Within ML-r2SCAN+rVV10, C3H10CdNO7P (C2/c, No. 15) is found to have a K$_{0}$ of 36.6 GPa.
Within ML-r²SCAN, MgTi$_{2}$TaH$_{4}$ (No. 123) is found to have a K$_{0}$ of 134 GPa.
Within ML-r2SCAN+rVV10, Ta3Tl9Se9S2O (R3) is found to have a K$_{0}$ of 20.2 GPa.
V$_{4}$ZnNi$_{8}$Sn$_{3}$ (No. 139) was studied in ML-r²SCAN, where its K$_{0}$ equals 172 GPa.
ScHf$_{2}$NiCu$_{2}$Al$_{3}$ (No. 38) was studied in ML-r²SCAN, where its K$_{0}$ equals 132 GPa.
Within ML-r²SCAN, MnIn$_{2}$O$_{5}$ (No. 63) is found to have a K$_{0}$ of 167 GPa.
Within ML-r2SCAN+rVV10, Sr7H14NNaO9P2 (P-1) is found to have a K$_{0}$ of 45.4 GPa.
CuGaTiS3 (P21/m) was studied in ML-r²SCAN, where its K$_{0}$ equals 41.1 GPa.
Within ML-r2SCAN+rVV10, ordered Ca$_{2}$Mg$_{3}$Te$_{1.25}$Se$_{2.5}$S$_{1.25}$ (No. 2) is found to have a K$_{0}$ of 58 GPa.
Al$_{3}$NbO$_{6}$ (No. 148) was studied in ML-r2SCAN+rVV10, where its K$_{0}$ equals 241 GPa.
Within ML-r²SCAN, Ca$_{2}$YbRuO$_{6}$ (No. 14) is found to have a K$_{0}$ of 158 GPa.
Within ML-r²SCAN, CaZnV (No. 12) is found to have a K$_{0}$ of 46.8 GPa.
Within ML-r2SCAN+rVV10, CaLaY2Se4 (P2/m) is found to have a K$_{0}$ of 75 GPa.
Within ML-r²SCAN, RbMgBO3 (P213) is found to have a K$_{0}$ of 62 GPa.
In$_{7}$Re$_{6}$ (No. 166) was studied in ML-PBEsol, where its K$_{0}$ equals 137 GPa.
Tm$_{2}$Mo$_{3}$O$_{12}$ (No. 15) was studied in ML-r²SCAN, where its K$_{0}$ equals 87 GPa.
Within ML-r2SCAN+D4, AsSe$_{2}$ (No. 5) is found to have a K$_{0}$ of 16.8 GPa.
Within ML-PBEsol, Ba$_{2}$Sn$_{4}$BiTeRh$_{2}$ (No. 71) is found to have a K$_{0}$ of 63 GPa.
Ge$_{3}$Sb$_{7}$As$_{3}$Br$_{3}$ (No. 47) was studied in ML-r2SCAN+rVV10, where its K$_{0}$ equals 28.6 GPa.
Within ML-r²SCAN, ScRu$_{2}$GeC (No. 63) is found to have a K$_{0}$ of 196 GPa.
Pb2SnTiO6 (Cm) was studied in ML-r²SCAN, where its K$_{0}$ equals 127 GPa.
Ca$_{2}$ScPt$_{7}$As$_{3}$ (No. 119) was studied in ML-r²SCAN, where its K$_{0}$ equals 146 GPa.
Within ML-r²SCAN, CsOs12Ge10As2 (P4/mmm) is found to have a K$_{0}$ of 110 GPa.
Within ML-r²SCAN, Ba$_{3}$LaSb$_{2}$O$_{9}$ (No. 164) is found to have a K$_{0}$ of 128 GPa.